Estimated by a model fitted to DFT

estimated HSE06 run on rutile GeO2, single Sr atom replacing Ge directly beside Y on the Ge sublattice (remark: shallow levels aren't counted) finished: transition level below conduction band (-2/-3) = 1.72 eV
ML-estimated HSE06 run on wurtzite GaN, N interstitial beside a Sc_Ga substitution (remark: shallow levels aren't counted) finished: ε(+2/+1) measured down from the conduction band edge = 2.8 eV
ML-HSE06 run on ZrO2 (P21/c), migration of interstitial Ti, monoclinic, charge 0 finished: long-range migration barrier = 2.49 eV
ML-estimated HSE06 run on diamond cubic Si, O on Si's site next to interstitial Ni finished: fixed-charge binding energy (q = -1) = 0.99 eV
ML-HSE06 run on diamond, first-neighbour pair formed by the Sn_C substitutional defect and Cu substituting for C finished: association energy for Cu_C(-1) + Sn_C(0) → Cu_C–Sn_C(-1) = 3.49 eV
estimated HSE06 run on beta-Ga2O3 (C2/m), S replacing an O atom next to a Be_i interstitial finished: neutral complex dissociation energy = 0.09 eV
ML-HSE06 run on wurtzite AlN, Nb in place of one Al atom paired with a vacant N site (remark: shallow levels aren't counted) finished: -1/-2 level relative to the VBM = 5.18 eV
ML-predicted HSE06 run on fluorite CeO2, Li interstitial immediately neighbouring Co at an interstitial site (remark: shallow levels aren't counted) finished: transition level for +2/+1 relative to the VBM = 3.11 eV
estimated HSE06 run on α-quartz SiO2, Hf_Si-Nb_Si complex (remark: shallow levels aren't counted) finished: CBM-referenced depth of ε(+1/0) = 3.32 eV
surrogate HSE06 run on baddeleyite-type HfO2, N atom occupying an O site paired with a N atom at an interstitial site finished: binding energy of the pair in charge state +1 = 1.96 eV
ML-estimated HSE06 run on α-Al2O3 (R-3c), Fe atom occupying an Al site next to an extra, interstitial Cl atom finished: binding energy at E_F = the valence band's top = -0.89 eV
ML-HSE06 run on crystalline InGaZnO4, with Ga and Zn ordered in rows, Mg-on-Zn substitution with substitutional Ta on the Ga site as its nearest neighbour finished: neutral complex dissociation energy = 0.07 eV